In place of calculations or measurements, all entries below give a machine-learned model's estimate of what the named method would yield. Some random noise has been added.

Within ML-estimated HSE06, the E_bind (positive means attraction) for neutral defects for a sulfur–calcium defect pair (S_i–Ca_Al) in θ-Al2O3 comes to 1.35 eV.
The predicted binding energy (positive if they attract) (between neutral defects) for Cd on Ga's site next to interstitial Sc in wurtzite GaN (P63mc), using ML-estimated HSE06, is about 3.9 eV.
Modelling CaO on Si (100) with fluorine at an interstitial site at the interface (remark: an idealized interface; a learned potential made the glass) with ML-estimated r2SCAN, one finds that the best-site segregation energy (interface minus semiconductor interior) is about -1.23 eV.
For As on Ge's site next to interstitial Pt in zinc-blende SiGe (F-43m, an ordered alloy), the Eb for neutral defects (isolated defects minus complex) at the ML-estimated HSE06 level of theory is 0.4 eV.
Note that the ML-estimated r2SCAN+rVV10 work of separation (relaxed separated slabs minus the joined interface, per unit area, with the impurity on its preferred side) for Pd (001) on M′-fergusonite-structured YTaO₄ (010) with boron at 1/3 monolayer coverage where the two meet (remark: this method failed a lab check: a work of adhesion's change between two substrates) is 0.9 J m⁻².
The entry for nickel at an interstitial site sitting between the CaGe₂ (CaSi2 type) film and the Si (111) surface (remark: an idealized interface) records the ML-estimated r2SCAN bulk-to-interface segregation energy as -0.92 eV.
Q: What is the ML-estimated r2SCAN relaxed separation work (lower of the values for leaving the impurity on the film or on the substrate) for the interface between Bi (0001) and MnP-structured NiSi (210) containing carbon at a coverage of 3/4 ML (remark: not checked against measurements)? A: 0.41 J m⁻².
If you need the binding energy (positive if they attract) (between neutral defects) for interstitial Au next to interstitial W in C (Fd-3m), ML-estimated HSE06 gives 3.3 eV.
For the binding energy (positive if they attract) (between neutral defects) of a magnesium-on-zinc substitution adjacent to the boron interstitial in InGaZnO4 (No. 10, ordered alloy structure), ML-estimated HSE06 yields 0.93 eV.
[ML-estimated r2SCAN] The interface segregation energy (lowest-energy interface site minus semiconductor bulk site) for one lithium atom in an interstitial position at the interface of Ho₂Si₂O₇ on Si (100) (remark: an idealized interface; a learned potential made the glass) is about -3.35 eV.
As for the Se_Si substitutional defect at the interface of Si (100) with an overlayer of YB₂ (remark: an idealized interface), the interface segregation energy with ML-estimated r2SCAN comes out at -2.3 eV.
